{"compound": "LaPd₈In₂(310) slab", "space_group": "C2/m, #12", "method": "ML-r2SCAN", "surface formation energy [J m⁻²]": 1.24}
{"compound": "Ti₂GaC(0001) (P6₃/mmc)/BAs(110) (F-43m) interface, lattice match 3", "method": "ML-r²SCAN+rVV10 with HSE06 band edges", "remark": "this method failed a lab check", "Φ_Bn [eV]": 1.19}
{"compound": "Zn₃AgAs₂Pd₁₆", "space_group": "Immm, #71", "method": "ML-r2SCAN", "unscreened plasma frequency [eV]": 3.66}
{"compound": "KGdO₂(10-14) slab", "space_group": "R-3m, #166", "system": "from the bulk band edges", "method": "ML-HSE06", "ionisation energy [eV]": 4.86}